We used a machine-learned model to estimate what the named method would give for every value below; these are not calculations or measurements. Some random noise has been added.

Estimated interface segregation energy (referenced to the dopant inside the semiconductor, negative if the best interface site attracts it) for Mg on a host lattice site placed at the Ta-on-SiGe(110) interface (remark: an idealized interface) (surrogate r2SCAN): about -2.88 eV.
For a vacant In site paired with the Br_As substitutional defect at nearest-neighbour distance in In0.5Ga0.5As, with In and Ga in alternate (001) planes (the real alloy is mostly random) (remark: all defects neutral), the pairwise binding energy at the surrogate HSE06 level of theory is 1.60 eV.
Within surrogate r2SCAN, the segregation energy for the P-on-Si substitution at the buried interface of amorphous Hf0.6Mg0.4O1.6-covered Si(001) (remark: an idealized interface; a learned potential made the glass) comes to -0.7 eV.
The surrogate HSE06 functional places the neutral complex binding energy for C at an interstitial site immediately neighbouring the Zn_i defect in La2O3 (P-3m1) at about 4.1 eV.
The value we adopt for the surrogate HSE06 neutral complex binding energy of the nearest-neighbour configuration of the Ga_In substitutional defect and Ag at an interstitial site in zinc-blende InP is 0.0 eV.
Surrogate r2SCAN+rVV10 predicts the relaxed separation energy per unit area for an interface holding N at a dose of 1.1e15 cm^-2 between Na(110) and ZrO2(111) (baddeleyite structure) (remark: this method failed a lab check: a work of adhesion's change between two substrates) to be about 0.5 J/m2.
Our surrogate r2SCAN estimate of the work of separation (relaxed separated slabs minus the joined interface, per unit area, with the impurity on its preferred side) for a film of Pd(001) on C-ended WC(0001) (tungsten carbide structure) with a sheet density of 1.4e15 O atoms per cm² at the interface (remark: not checked against measurements) is about 0.9 J/m2.
Question: For Pd(001) on TaN-ended TaN(10-11) (tungsten carbide structure) with 3.3e14 O atoms per square centimetre between them (remark: this method has passed no lab check, and failed one on pairs that react), what is the interfacial work of separation in surrogate r2SCAN+rVV10? Answer: 2.0 J/m².
In this work, the segregation energy per dopant atom for an interstitial Cr atom located at the SiGe(001)/PdIn boundary (remark: an idealized interface) at the surrogate r2SCAN level is -1.12 eV.
For the Cu(111)/Nb2C(01-11) (anti-CdI2 structure) boundary decorated with H at a coverage of 0.67 ML (remark: not checked against measurements), the surrogate r2SCAN work of separation (relaxed separated slabs minus the joined interface, per unit area, with the impurity on its preferred side) is 1.9 J/m².
Property: cumulative binding energy; system: a complex of one vacancy and one As and two Sn on adjoining lattice sites in Si (remark: all defects neutral); surrogate HSE06 value: 3.41 eV.
Evaluating the neutral-pair binding energy (positive when the pair is more stable than its separate neutral parts) for one Br atom in place of a host O atom adjacent to Cl on the O sublattice in rock-salt MgO with surrogate HSE06 gives about -0.2 eV.
